Rough figures, taken from calculations and perturbed at random.

Within approximate r2SCAN, the migration energy (E_m) for three-dimensional transport for S migration by the vacancy mechanism in Si (Fd-3m, diamond-cubic, on Si's site, paired with a vacancy of Si, charge +1, unpaired electrons: 1) (remark: The lowest form's or the saddle's largest moves, in the smaller cell and then in HSE06, add up to over 0.8 Å, so HSE06's value is less sure) comes to about 2.1 eV.
In the case of diffusion of interstitial lanthanum in ordered crystalline indium gallium zinc oxide (q=+3) (remark: In r2SCAN another form that isn't compact lies up to 0.5 eV below the one that the barrier counts from), the E_mig along [0 1 0] from approximate r2SCAN is 2.0 eV.
The short answer is that the approximate HSE06 migration energy (E_m) for three-dimensional transport for Ar migration by the interstitial mechanism in LiTaO3 (R3c, rhombohedral, charge 0) is 3.0 eV.
For the E_mig along [0 0 1] for Fe migration by the interstitial mechanism in TiO2 (P42/mnm, rutile, charge +3, unpaired electrons: 3) (remark: The test that the top is a first-order saddle didn't settle; If the spin changes on the way, to 5 unpaired electrons, the barrier in r2SCAN could be as low as 0.20 eV; In HSE06 the form with 5 unpaired electrons is 0.30 eV lower, and its own barrier is 0.24 eV), the approximate HSE06 value is about 0.8 eV.
The approximate HSE06 prediction for the E_mig along [0 1 0] of diffusion of interstitial nickel in orthorhombic yttrium trifluoride (q=0) is about 0.6 eV.
Note on diffusion of interstitial molybdenum in diamond-cubic elemental silicon (q=0) (remark: At the highest saddle the closed shell isn't the lowest electronic state; If the spin changes on the way, to 2 unpaired electrons, the barrier in r2SCAN could be as low as 2.26 eV; If the spin changes on the way, to 2 unpaired electrons, the barrier in HSE06 could be as low as 2.20 eV; If the spin changes on the way, to 4 unpaired electrons, the barrier in r2SCAN in the smaller cell could be as low as 2.32 eV): migration energy (E_m) for three-dimensional transport with approximate HSE06 is 2.72 eV.
